Estimates, from a fitted model

For each compound: ML-estimated work function [eV]; ML-estimated heat of formation [eV/atom]; ML-estimated highest phonon frequency [cm⁻¹]; ML-estimated bulk modulus [GPa]
lanthanum strontium cobalt oxide (La0.9Sr0.1CoO3): 4.7, -2.6, 677, 150
Mg(BiTe2)2: 5.0, -0.40, 178, 36.5
Li3Sb0.04As0.96Se3: 4.8, -0.9, 379, 24.0
neodymium calcium germanide (Nd2.2Ca2.8Ge4): 2.9, -0.8, 234, 59
Mg2HfS2Te2 (I4/mmm, tetragonal): 5.0, -1.4, 369, 42.2
GeSi6Te10: 4.9, -0.16, 526, 19.6
NaS3 (sodium hexasulfide): 4.8, -0.56, 504, 15.6
Sm2MgSn2 intermetallic: 3.7, -0.75, 223, 61
YbAs0.3P0.7: 3.9, -1.4, 282, 93
LuZn2O4: 4.7, -2.5, 657, 150
gadolinium strontium lead oxide (Gd0.8Sr0.2PbO3): 4.6, -2.4, 599, 130
P0.9958Se0.0042: 4.3, -0.03, 479, 24.7
YbAu6 intermetallic: 4.5, -0.35, 180, 132
Zn1.24Sn0.76N2: 4.6, -0.15, 681, 140
H5TeCN2Cl3: 5.2, -0.37, 3209, 11.3
BaMgSeF: 3.3, -2.6, 318, 49.8
MnGe2: 4.5, -0.07, 258, 93
P0.9958S0.0042: 4.3, -0.03, 486, 25.1
Mn2N (dimanganese nitride): 3.9, -0.38, 575, 144
Sr3Ta2Be8Mo2 intermetallic: 3.1, 0.04, 554, 81
Nb0.4Ga3Ta4.6 intermetallic: 4.5, -0.29, 311, 187
Rb2Sn2SeI14: 5.2, -0.58, 191, 10.3
neodymium cobalt tin oxide (Nd2Co2SnO8): 4.9, -2.5, 704, 163